1. MoOCl3 (space group #113): ML-r2SCAN+U modulus of rigidity (G) 8.1 GPa
2. C17H12BrCl4NO2 (space group #4): ML-r2SCAN+rVV10 modulus of rigidity (G) 5.2 GPa
3. Ba3Y2Zn3Ga6Si7 (space group Imm2): ML-r²SCAN modulus of rigidity (G) 41.0 GPa
4. Ti7Fe6N13 (space group R-3): ML-r²SCAN modulus of rigidity (G) 138 GPa
5. ZrSnS (space group #129): ML-r2SCAN+rVV10 modulus of rigidity (G) 60 GPa
6. Ca2YAu (space group P4mm): ML-r²SCAN modulus of rigidity (G) 18.3 GPa
7. In4GeN2S (space group #187): ML-r²SCAN modulus of rigidity (G) 32.1 GPa
8. Zr8TaN9 (space group #139): ML-r²SCAN modulus of rigidity (G) 159 GPa